ML-r²SCAN+rVV10 gives monolayer WS2 on Ag(111) a work of adhesion W_adh for rigid separation of 0.63 J/m².
ML-r²SCAN+rVV10 gives single-layer GaS/Nb (100) a work of adhesion W_adh for rigid separation of 5.94 J/m².
ML-r²SCAN+rVV10 predicts that monolayer ZrS2 on TaN(110) has a work of adhesion W_adh for rigid separation of 2.23 J/m².
ML-r²SCAN+rVV10 gives single-layer α-In2Se3 (octahedral In down)/Re (0001) a work of adhesion W_adh for rigid separation of 2.92 J/m².
ML-r²SCAN+rVV10 gives monolayer BiOCl on HfN(100) a work of adhesion W_adh for rigid separation of 1.18 J/m².
ML-r²SCAN+rVV10 predicts that single-layer WSe2/Ti3C2Cl2 has a work of adhesion W_adh for rigid separation of 0.28 J/m².
ML-r²SCAN+rVV10 predicts that single-layer SnS2/Ru (11-20) has a work of adhesion W_adh for rigid separation of 7.41 J/m².
ML-r²SCAN+rVV10 gives single-layer SnS/Ir (111) a work of adhesion W_adh for rigid separation of 1.86 J/m².
ML-r²SCAN+rVV10 predicts that monolayer MoS2 on Ti(11-20) has a work of adhesion W_adh for rigid separation of 4.64 J/m².
ML-r²SCAN+rVV10 gives monolayer arsenene on ZrN(100) a work of adhesion W_adh for rigid separation of 1.34 J/m².
ML-r²SCAN+rVV10 predicts that monolayer ZrS3 on Ir(111) has a work of adhesion W_adh for rigid separation of 2.01 J/m².
ML-r²SCAN+rVV10 predicts that single-layer ZrS2/CoSi2 (111) has a work of adhesion W_adh for rigid separation of 0.63 J/m².
ML-r²SCAN+rVV10 predicts that single-layer TiS3/Ta2Se has a work of adhesion W_adh for rigid separation of 0.44 J/m².
ML-r²SCAN+rVV10 predicts that single-layer Bi2Se3/Ru (11-20) has a work of adhesion W_adh for rigid separation of 5.01 J/m².
ML-r²SCAN+rVV10 predicts that monolayer WSi2N4 on MoSi2(110) has a work of adhesion W_adh for rigid separation of 0.37 J/m².
ML-r²SCAN+rVV10 predicts that monolayer HfSe2 on Ni(100) has a work of adhesion W_adh for rigid separation of 1.34 J/m².
ML-r²SCAN+rVV10 gives single-layer PdS2/Co (0001) a work of adhesion W_adh for rigid separation of 2.22 J/m².
ML-r²SCAN+rVV10 predicts that monolayer MoSSe (Se side down) on HfTe2 has a work of adhesion W_adh for rigid separation of 0.26 J/m².
ML-r²SCAN+rVV10 gives single-layer SnS2/NbC (100) a work of adhesion W_adh for rigid separation of 1.09 J/m².
ML-r²SCAN+rVV10 gives single-layer antimonene/Ir (111) a work of adhesion W_adh for rigid separation of 1.92 J/m².
ML-r²SCAN+rVV10 gives single-layer GaSe/Ir (111) a work of adhesion W_adh for rigid separation of 0.88 J/m².
ML-r²SCAN+rVV10 gives single-layer WSe2/Au (110) a work of adhesion W_adh for rigid separation of 0.75 J/m².
ML-r²SCAN+rVV10 predicts that monolayer MoSSe (Se side down) on RhTe2 has a work of adhesion W_adh for rigid separation of 0.32 J/m².
ML-r²SCAN+rVV10 gives single-layer antimonene/Ni (111) a work of adhesion W_adh for rigid separation of 1.63 J/m².
ML-r²SCAN+rVV10 predicts that single-layer MoSi2N4/RhTe2 has a work of adhesion W_adh for rigid separation of 0.29 J/m².
ML-r²SCAN+rVV10 predicts that single-layer Bi2Te3/Ta (111) has a work of adhesion W_adh for rigid separation of 4.16 J/m².
ML-r²SCAN+rVV10 predicts that single-layer InSe/Ru (0001) has a work of adhesion W_adh for rigid separation of 1.46 J/m².
ML-r²SCAN+rVV10 predicts that single-layer WS2/Hf (0001) has a work of adhesion W_adh for rigid separation of 2.57 J/m².
ML-r²SCAN+rVV10 gives monolayer WS2 on Sb(0001) a work of adhesion W_adh for rigid separation of 0.25 J/m².
ML-r²SCAN+rVV10 predicts that single-layer Bi2Te3/Zn (0001) has a work of adhesion W_adh for rigid separation of 0.45 J/m².
ML-r²SCAN+rVV10 predicts that single-layer PdS2/Co (10-10) has a work of adhesion W_adh for rigid separation of 2.86 J/m².
ML-r²SCAN+rVV10 gives single-layer ZrSe2/Ir (111) a work of adhesion W_adh for rigid separation of 1.40 J/m².